# Surrogate-model predictions for possibly hypothetical materials (not calculations)

AlGaCuB16Pd (Pmn21) was studied in ML-DFT-r2SCAN, where its E_f equals -0.03 eV per atom.